Machine-learning estimates for possibly hypothetical materials:

ML-DFT (r2SCAN) run on tetragonal Nb4W4Ir5 [I4/m] finished: imaginary part of the interband dielectric function at 5 eV = 15.3
ML-DFT (r2SCAN) run on tetragonal DyCoIn5 [P4/mmm] finished: imaginary part of the interband dielectric function at 5 eV = 6.57
ML-DFT (r2SCAN) run on CaBe2Ge2-type SmNi2As2 finished: imaginary part of the interband dielectric function at 5 eV = 8.7
ML-DFT (r2SCAN) run on tetragonal PtRhMg6 [P4/mmm] finished: imaginary part of the interband dielectric function at 5 eV = 4.07
ML-DFT (r2SCAN) run on SrAg3Au2 [C2/c] finished: imaginary part of the interband dielectric function at 5 eV = 4.46
ML-DFT (r2SCAN) run on LuRhGe2 [Pnma] finished: imaginary part of the interband dielectric function at 5 eV = 11.2
ML-DFT (r2SCAN) run on LaAl2Cu4 [I4/mmm] finished: imaginary part of the interband dielectric function at 5 eV = 7.63
ML-DFT (r2SCAN) run on hexagonal Y3Fe3Co4Cu8 [P-6m2] finished: imaginary part of the interband dielectric function at 5 eV = 6.07
ML-DFT (r2SCAN) run on monoclinic Ca3ScHf2Sb6 [C2/m] finished: imaginary part of the interband dielectric function at 5 eV = 9.0
ML-DFT (r2SCAN) run on tetragonal Ca2MgAl4InRh2 [P4/mmm] finished: imaginary part of the interband dielectric function at 5 eV = 5.87
ML-DFT (r2SCAN) run on orthorhombic In5AuPd2 [Pbam] finished: imaginary part of the interband dielectric function at 5 eV = 4.69
ML-DFT (r2SCAN) run on tetragonal Ba2Ga5NiPd3Au3 [I4/mmm] finished: imaginary part of the interband dielectric function at 5 eV = 5.35